## Li₅Zn₂GaSbRh₂ (P4mm)
ML-r2SCAN meta-GGA results
vibrational free energy (298 K): -3 meV/atom

## KTlNiF6 (Imma)
ML-r²SCAN+U shifted to the HSE06 gap results
Abbe number: 30

## Ba₂Ni₃PtGa₄ (P4̄m2)
ML-r2SCAN meta-GGA results
interband ε2 (3 eV): 8

## Ag₂Al₂SeTe₃ (C2), Mg at the Al position (MgAl), in the growth that favours it most
ML-r²SCAN with HSE06 band edges results
remark: further charges may be stable
formation energy with Fermi level at valence band top (charge +1): 1.8 eV